# Surrogate-model predictions for real and hypothetical materials (not simulated directly)

With ML-r2SCAN+rVV10, we obtain for the (10-2) surface of K2SnF6 (P21/c) (from the bulk band edges) an E_vac − E_CBM of 2.75 eV.
Calculations on the (112) surface of HgBeSn2P4 (I-4) (from the bulk band edges) with ML-r²SCAN yield an E_vac − E_CBM of 4.23 eV.
Calculations on the Bi1 Mg2 O6 P1 (1 1 0) surface (Cmcm, orthorhombic) (from the bulk band edges) with ML-HSE06 yield an E_vac − E_CBM of 2.23 eV.
With ML-r2SCAN+rVV10, we obtain for the Be1 Ge2 P2 (1 0 0) surface (P-4m2, tetragonal) (from the bulk band edges) an E_vac − E_CBM of 4.51 eV.
With ML-HSE06, we obtain for the Ba2 O5 S1 (1 0 0) surface (C2/m, monoclinic) (from the bulk band edges) an E_vac − E_CBM of 1.12 eV.
Calculations on the As2 Ni3 Se8 (1 0 0) surface (P2₁/c, monoclinic) (from the bulk band edges) with ML-r2SCAN+U yield an E_vac − E_CBM of 4.90 eV.
Calculations on a (0001)-oriented surface of BeIn₂S₄ (beryllium indium sulfide) (R-3m, rhombohedral) (from the bulk band edges) with ML-HSE06 yield an E_vac − E_CBM of 4.29 eV.
With ML-HSE06, we obtain for the (-111) surface of Ni3(PO4)2 (P-1) (from the bulk band edges) an E_vac − E_CBM of 3.92 eV.